| crystal | space group | case | method | remark | result |
|---|---|---|---|---|---|
| MgHfB3 | R-3m | neutral vacancy on the boron sublattice, B-rich limit | ML-DFT (r2SCAN) | - | formation energy E_f 2.7 eV |
| NiGe(101) (Pnma) on a BaMg2P2(0001) (P-3m1) substrate, fit 2 | - | - | ML-r2SCAN+rVV10 with HSE06 band edges | this method failed a lab check | ΦBn 0.4 eV |
| interface of Pb0.5Ba0.5HfO3 with SrHfO3 grown on SrHfO3(001) | - | - | an ML model of a dielectric-dependent hybrid + SOC | this method failed a lab check | valence-band offset (Ba0.5Pb0.5HfO3 minus SrHfO3) 0.9 eV |
| a-Si0.65Y0.35O1.01N0.54 | - | - | an ML model of a learned potential | - | ρ 3.7 g/cc |
| KBa4SiS4 | Pban | - | ML-HSE06 with spin-orbit coupling where it matters, averaged at 300 K, over all directions | - | average hole effective mass (HSE06) 1.6 mₑ |
| zinc monosulfide | P63mc | vacancy on the zinc sublattice, defect formation energy minimized over growth conditions | ML-r2SCAN+rVV10 with HSE06 band edges | further charges may be stable | formation energy (EF = Eg/2) 1.1 eV |
| PtTe–MoS2 monolayer interface | - | - | ML-r2SCAN+rVV10 | - | rigid work of separation 0.3 J/m² |
| SrBe15O16 | P3 | - | ML-r2SCANh | - | total (electronic + ionic) dielectric constant 9 |